junction between Ag0.5Na0.5NbO3 and NaSbO3, (001) orientation, at the in-plane lattice constant of Ba0.5Sr0.5TiO3
functional: an ML model of a dielectric-dependent hybrid with spin–orbit coupling
remark: this method failed a lab check
CBO (NaSbO3 relative to Na0.5Ag0.5NbO3): -0.81 eV